Note: every value here is a machine-learned estimate of the named method's result; none was calculated or measured. Some random noise has been added.

For the Zr_C substitutional defect directly beside the Ni interstitial in C, ML-predicted HSE06 gives the pair binding energy (neutral charge states, negative if unbound) as about 2.1 eV.
Using ML-predicted HSE06, we find that the pair binding energy for a single Ru adatom with an added Ni atom on top of the layer as its nearest neighbour in monolayer MoSe2 (remark: all defects neutral) is 2.18 eV.
The entry for the nearest-neighbour configuration of the N_As substitutional defect and the Sb_As substitutional defect in AlAs (F-43m) records the ML-predicted HSE06 binding energy (separated minus paired, all defects neutral) as 0.90 eV.
Going by ML-predicted HSE06, the pairing energy (isolated neutral defects minus neutral pair, positive if bound) for the nearest-neighbour pair of the Se_As substitutional defect and substitutional B on the Ga site in In0.5Ga0.5As, with In and Ga in alternate (001) planes (the real alloy is mostly random) should be 0.5 eV.
As for Ge substituting for Sc and substitutional Sn on the Sc site side by side in Sc2O3, the neutral binding energy (referenced to the two isolated neutral defects, positive if pairing is favoured) with ML-predicted HSE06 comes out at 0.1 eV.
ML-predicted HSE06 | Si3N4 (P63/m) containing Be on the Si sublattice and the C-on-Si substitution as nearest neighbours | neutral binding energy (referenced to the two isolated neutral defects, positive if pairing is favoured) | about 1.0 eV
The short answer is that the ML-predicted HSE06 defect binding energy (pair and separate parts all uncharged, positive means bound) for N substituting for O and the Br_O substitutional defect on neighbouring sites in quartz-type GeO2 is 3.57 eV.
Using ML-predicted HSE06, we find that the defect-pair binding energy (all species neutral, positive for attraction) for Sb substituting for O with a single Ag interstitial as its nearest neighbour in monoclinic ZrO2 is 3.1 eV.
With exchange and correlation described by ML-predicted HSE06, the pair stabilization energy (energy saved by combining two neutral defects into a neutral complex) for an extra F atom between lattice sites directly beside a vacancy left by a missing Zr atom in HfZrO4 (Pc) is 1.77 eV.
